Rough figures, taken from calculations and perturbed at random.

Applied to Cu_i at the Ge/Si0.25Ge0.75(001) heterointerface (1.59 × 10¹⁴ atoms per square centimeter) (remark: another sort of site lies lower; the alloy is an ordered stand-in), approximate r²SCAN gives the segregation energy from bulk Si0.25Ge0.75 as 0.0 eV.
Property: E(impurity at interface) − E(impurity in bulk Si); system: the H interstitial at the interface between Ge and the Si(110) substrate (1.59 × 10¹⁴ atoms per square centimeter); approximate r²SCAN value: 0.0 eV.
The approximate r²SCAN functional places the segregation energy from bulk InP for the Mn-for-Al or Mn-for-In substitution at the heterointerface of In0.5Al0.5As on (001)-oriented InP (1.43 × 10¹⁴ atoms per square centimeter) at about -0.1 eV.
The value we adopt for the approximate r²SCAN segregation energy from bulk In0.25Ga0.75As of interfacial As-site S in the In0.25Ga0.75As/GaAs(001) heterostructure (1.56 × 10¹⁴ atoms per square centimeter) is about 0.03 eV.
The predicted segregation energy from bulk Si0.5Ge0.5 for Bi substituting for Ge or Si at the interface between Si0.5Ge0.5 and the Ge(001) substrate (1.55 × 10¹⁴ atoms per square centimeter) (remark: the alloy is an ordered stand-in), using approximate HSE06, is about -0.03 eV.
